ML-r2SCAN shifted to the HSE06 gap gives Ca2OClF in I-4m2, No. 119 a direct-transition absorption coefficient α(589 nm) of 0.0 per μm.
ML-r2SCAN predicts that Ti3CrTe2C2 in P3m1 has a reflectivity for light of wavelength 633 nm of 47.4 %.